GaAs(110)/HfRu interface by ML-r2SCAN → interfacial energy γ 1.0 J m⁻²
Mo2S3 on CdS(10-10) by ML-r2SCAN → interfacial energy γ 0.6 J m⁻²
H-terminated diamond(001)/Pd2Si interface by ML-r2SCAN → interfacial energy γ 1.6 J m⁻²
AuCu3 on ZnTe(110) by ML-r2SCAN → interfacial energy γ 1.0 J m⁻²
Ga2AsSb(001)/Ti3AlC2 interface by ML-r2SCAN → interfacial energy γ -0.7 J m⁻²
AlN(000-1)/TiPdGe interface by ML-r2SCAN → interfacial energy γ 1.8 J m⁻²
Ge(001)/Fe5Si3 interface by ML-r2SCAN → interfacial energy γ 1.9 J m⁻²
β-Ga2O3(-201)/Yb3Ge5 interface by ML-r2SCAN → interfacial energy γ -2.7 J m⁻²